Rough figures, taken from calculations and perturbed at random

compound, system, method, remark, result
4H-SiC, O_i interstitial, approximate HSE06, -, transition level above valence band (0/-2) 2.27 eV
monoclinic HfO2, Si at a Hf site beside an In_Hf substitution, approximate HSE06, some electrons of In_Hf–Si_Hf(-3) may be the host's own; some electrons of Si_Hf(-2) may be the host's own, complex binding energy with E_F at the conduction band's bottom 0.1 eV